Ba2 Br1 H3 [P-3m1, trigonal] | ML-DFT (r2SCAN) | m_e* 0.59 m_e
Cd1 Na1 Rb1 Sn1 Te4 [I-4, tetragonal] | ML-DD-RSH-CAM with spin-orbit coupling | predicted E_gap 1.88 eV
monolayer ZrS3 on TiN(110) | ML-r²SCAN+rVV10 | work of separation without relaxation 2.94 J/m²
non-crystalline As0.45Ga0.28Se0.19Ge0.08 | ML-r²SCAN+rVV10 (remark: a learned potential made the glass) | density ρ 4.99 g/cm³
Si3H5C3N3O2 [P-1, triclinic], (001) slab, from the bulk band edges | ML-DFT (r2SCAN) | VBM depth below vacuum 6.05 eV
NiLu2S4 [Fd-3m], Ni and Lu on each other's sites, charge: 0 | ML-DFT (r2SCAN) | antisite pair formation energy (nearby sites) 1.54 eV
NaBiMo2O8 [I-4], (110) surface | ML-r²SCAN+rVV10 | VBM depth below vacuum 7.55 eV
cadmium hexafluorozirconate [C222, orthorhombic], at 300 K | ML-DFT (r2SCAN) | lattice contribution to thermal conductivity in the isotopically pure limit 1.71 W m-1 K-1
WIr/AlP(110) contact | ML-DFT (r2SCAN) | energy per unit interface area 1.18 J/m²
non-crystalline Te0.58S0.23Sb0.12Mg0.07 | ML-r²SCAN+rVV10 (remark: a learned potential made the glass) | formation energy per atom (E_form) -0.10 eV atom⁻¹
amorphous Te65Ta27Ti8 oxide | ML-r²SCAN+rVV10 (remark: a learned potential made the glass) | Young's modulus of elasticity 59 GPa
Ca4 Nb2 O9 [P21/c, monoclinic], hydrogen interstitial (H(i)) | ML-DD-RSH-CAM (remark: further charges may be stable) | (0/-) CTL above the VBM 5.61 eV
ZrSi2S6 [P2/m], S vacancy | ML-r²SCAN with HSE06 band edges (remark: further charges may be stable) | (0/-) CTL above the VBM 2.03 eV
Ni(111) on a ZnO(11−20) (wurtzite type) substrate | ML-r²SCAN+rVV10 with HSE06 band edges | n-type Schottky barrier 0.20 eV
CaO(100) with a HfRu(100) overlayer | ML-r²SCAN+rVV10 with HSE06 band edges (remark: this method failed a lab check) | n-type Schottky barrier 1.46 eV
As3 Be2 P1 Si2 [C2, monoclinic], tantalum incorporated on the silicon sublattice (Ta(Si)), in the growth that favours it most | ML-r²SCAN with HSE06 band edges (remark: further charges may be stable) | formation energy ΔE_f with the Fermi level at the center of the bandgap 2.69 eV
Ge1−xSnx (x = 0.09375)/Si1−xGex (x = 0.15625) heterostructure, strained to Si0.71875Ge0.1875Sn0.09375 (001) | ML-HSE06 with spin–orbit coupling (remark: this method failed a lab check) | valence-band offset (Ge0.90625Sn0.09375 minus Si0.84375Ge0.15625) 0.83 eV
Al2GaSbP2 [P-1], P on Al's site | ML-r²SCAN with HSE06 band edges (remark: further charges may be stable) | (+/0) CTL above the VBM 0.90 eV
non-crystalline In0.72Mg0.21Sn0.07O1.43 | ML-r²SCAN+rVV10 (remark: a learned potential made the glass) | Young's modulus of elasticity 114 GPa
Ag1 C2 Na2 O6 [P21/c, monoclinic] | ML-DFT (r2SCAN) | valence-band hole effective mass 4.5 m_e
Ag6 Mg3 O4 S8 Sn3 [C2, monoclinic] | ML-DFT (r2SCAN) | shear modulus G 18.3 GPa
SrCaCuAu [Amm2] | ML-DFT (r2SCAN) | ħω_p 4.38 eV
non-crystalline Ge0.51In0.43Sn0.06O1.78 | ML-r²SCAN+rVV10 (remark: a learned potential made the glass) | Young's modulus of elasticity 90 GPa
Be1 Ca1 Si1 [Imm2, orthorhombic], (110) slab | ML-DFT (r2SCAN) | surface energy σ 1.09 J/m²
Pd(001) on a Ta2C(01−12) (anti-CdI2 type) substrate | ML-r²SCAN+rVV10 (remark: this method failed a lab check) | work of separation 4.65 J/m²
Al6 K1 Nb1 O13 [P-1, triclinic], temperature: 300 | ML-DFT (r2SCAN) | isotope-pure κ_ph at room temperature, averaged over directions (BTE, r2SCAN) 6.9 W m-1 K-1
amorphous Ge32In12Sb56 | ML-r²SCAN+rVV10 (remark: a learned potential made the glass) | Young's modulus of elasticity 43.2 GPa
Fm-3m HoS(100) on I4/mmm CaO2(001) | ML-r²SCAN+rVV10 with HSE06 band edges (remark: this method failed a lab check; 4f levels left out) | n-type Schottky barrier 2.32 eV
Ca2 O8 Ti3 [P63mc, hexagonal], niobium incorporated on the titanium sublattice (Nb(Ti)) | ML-hybrid DFT (HSE06) (remark: further charges may be stable) | (+/0) CTL above the VBM 3.65 eV
Pd1 S4 W1 [Cm, monoclinic] | ML-r²SCAN+rVV10 | formation energy -0.52 eV atom⁻¹
Sc3 Sn1 W4 [P1, triclinic] | ML-DFT (r2SCAN) | ħω_p 2.33 eV
Ge/Si1−xGex (x = 0.125) heterostructure, strained to Si0.03Ge0.97 (110) | ML-HSE06 with spin–orbit coupling (remark: this method failed a lab check) | valence-band offset (Ge minus Si0.875Ge0.125) 0.52 eV